Rough figures, taken from calculations and perturbed at random

Compound	Symmetry	System	Method	Remark	Result
monoclinic ZrO2	P21/c	Ga on Zr's site next to Sr on Zr's site	approximate HSE06	the host may rearrange around Ga_Zr–Sr_Zr(0); the host may rearrange around Ga_Zr–Sr_Zr(-1)	0/-1 level, VBM-referenced 1.01 eV
polar orthorhombic HfO2	-	N_O-Sr_Hf complex	approximate HSE06	-	E(-1/-2) − E_VBM 2.85 eV
HfZrO4	Pc	substitutional Ta on the Hf site in the first coordination shell of the O monovacancy, an ordered alloy	approximate HSE06	-	ε(+3/+1) referenced to the valence band edge 3.41 eV
wurtzite AlN	-	Ga on Al's site next to a vacancy of N	approximate HSE06	-	transition level above valence band (+3/+2) 0.41 eV